Surrogate-model predictions

formula & space group & system & theory & binding energy (positive if they attract) (F_O(+1) + Fe_Hf(-2) → F_O–Fe_Hf(-1)) [eV] \\
\hline
monoclinic HfO2 & P21/c & F on O's site next to Fe on Hf's site & estimated HSE06 & 0.93 \\